(11-20) LiBaF<sub>3</sub> surface (R3c, #161) / ML-r2SCAN meta-GGA / γ<sub>surf</sub>: 0.60 J/m²
SrThAl<sub>3</sub>Ga<sub>3</sub>Si<sub>3</sub>O<sub>15</sub> (P-1, #2) / ML-r²SCAN+rVV10 / CBM effective mass: 1.17 m_e